At the ML-DFT-HSE06 level, triclinic sodium antimony disulfide (011) (P1, no. 1) (from the bulk band edges) shows an ionisation energy of 5.16 eV.
At the ML-r2SCAN+rVV10 level, monoclinic N$_2$Se$_3$ (001) (P2$_1$/m, no. 11) (from the bulk band edges) shows an ionisation energy of 5.54 eV.
At the ML-DFT-HSE06 level, orthorhombic iron lutetium oxide FeLu$_2$O$_4$ (001) (Pnma, no. 62) (from the bulk band edges) shows an ionisation energy of 5.13 eV.
According to ML-DFT-r2SCAN, rhombohedral neodymium neptunium oxide Nd$_6$NpO$_{12}$ (0001) (R-3, no. 148) (from the bulk band edges) (remark: 4f levels left out) has an ionisation energy of 5.56 eV.
According to ML-DFT-r2SCAN, tetragonal In$_3$Ga$_3$Sb$_2$As$_4$ (112) (P-4m2, no. 115) (from the bulk band edges) has an ionisation energy of 4.75 eV.
At the ML-r2SCAN+U+rVV10 level, the (001) surface of PaVCo6P2O15 (P21) (from the bulk band edges) shows an ionisation energy of 6.02 eV.
At the ML-DFT-HSE06 level, rhombohedral potassium chromium titanium oxide K$_3$Cr$_3$TiO$_8$ (0001) (R-3m, no. 166) (from the bulk band edges) shows an ionisation energy of 2.38 eV.
According to ML-DFT-HSE06, monoclinic BaFeP$_2$O$_7$ (011) (P2$_1$/c, no. 14) (from the bulk band edges) has an ionisation energy of 4.68 eV.